Within ML-r2SCAN+rVV10, La6ZnBi2 (space group P-62m) is found to have a minimum plasma frequency of 1.26 eV.

Within ML-r2SCAN, tetragonal Ca4Zr12Os3CN12 (space group P4/n) is found to have an ε_2 at 3 eV excluding the intraband (Drude) term of 8.4.

HoNiSi (space group Pnma) was studied in ML-r2SCAN (remark: 4f moments left out), where its J_s equals 0.027 T.

Within ML-r2SCAN, a neutral vacant Ga site (Va_Ga) in orthorhombic WMoGaV2 (space group Pmmn) is found to have a ΔM_tot per vacancy of 0.005 μB.

tetragonal IrAu6Zn (space group I4/mmm) was studied in ML-r2SCAN, where its R at λ = 450 nm equals 54.9 %.

Within ML-r2SCAN, cubic Sc6Ni16Ge7 (space group Fm-3m) is found to have an energetic preference for ferromagnetism over the lowest-lying alternative ordering of 2 meV per magnetic atom.

Within ML-r2SCAN, cubic ZrSb (space group Fm-3m) is found to have a Poisson's ratio ν of 0.307.

Within ML-r2SCAN + SOC, triclinic InGaHgF7 (space group P1) is found to have a VB spin splitting of 6.75 meV.

Within ML-r2SCAN, monoclinic SrRh3P3 (space group C2/m) is found to have an absorption cross section per unit volume of a small sphere in water from 700 to 1350 nm of 5.87 μm²/μm³.

Within ML-r2SCAN+rVV10, orthorhombic BaCuBi2 (space group Cmcm) is found to have a density of states at the Fermi energy of 0.328 per eV per atom.

Within ML-r2SCAN, Rb2Sc3Al3VRh2 (space group I-4) is found to have an absorption cross section per unit volume of a small sphere in water from 400 to 700 nm of 18.4 μm²/μm³.

tetragonal Fe2Pd3Zn (space group P4/mmm) was studied in ML-r2SCAN, where its R at λ = 550 nm equals 58.9 %.

Within ML-r2SCAN + SOC, rhombohedral ordered Mg0.25Cd0.75Cl2 (space group R-3m) is found to have a r2SCAN E_g w/ SOC of 4.34 eV.

Within ML-r2SCAN+rVV10, cubic CaTe(100) on an orthorhombic Zn2SnO4(100) [spinel (110)] substrate is found to have an interface dipole potential of -0.30 eV.

Within ML-r2SCAN, orthorhombic Ba2Ir6SiAg (space group Pmmm) is found to have an electronic density of states N(E_F) with SO coupling of 0.66 per eV per atom.

orthorhombic Zn2In2NbN5 (space group Pna21) was studied in ML-HSE06, where its estimated band-gap energy (incl. SOC) equals 2.39 eV.